Machine-learning estimates, not calculations

Q: What does surrogate r2SCAN+rVV10 give for Al₃Sc(111) in contact with Ta₃N₅(110) (remark: this method failed its lab check)?
A: The work of separation is 1.7 J/m².

Q: What does surrogate r2SCAN+rVV10 give for a monoclinic TiS₃(001)/zircon-type ZrSiO₄(110) stack?
A: The work of separation is 0.2 J/m².

Task: estimate the surrogate r2SCAN+rVV10 result for Os(0001) on BN(0001) (layered boron nitride structure) (remark: this method failed its lab check).
Answer: work of separation 0.5 J/m²

Task: estimate the surrogate r2SCAN+rVV10 result for a CsCl-type ThTe(110)/bcc V(110) stack.
Answer: work of separation 2.7 J/m²

Task: estimate the surrogate r2SCAN+rVV10 result for a monoclinic SrAl₄O₇(100)/orthorhombic MgB₄(001) stack.
Answer: work of separation 1.2 J/m²

Task: estimate the surrogate r2SCAN+rVV10 result for La(001) in contact with TaN-ended tungsten carbide-type TaN(101̄1) (remark: this method has passed no lab check, and failed one on pairs that react).
Answer: work of separation 3 J/m²

Q: What does surrogate r2SCAN+rVV10 give for an orthorhombic RuB₂(110)/hexagonal ScB₂(101̄1) stack?
A: The work of separation is 3.6 J/m².

Task: estimate the surrogate r2SCAN+rVV10 result for a hexagonal SrCuAs(0001)/cubic SrF₂(111) stack.
Answer: work of separation 0.5 J/m²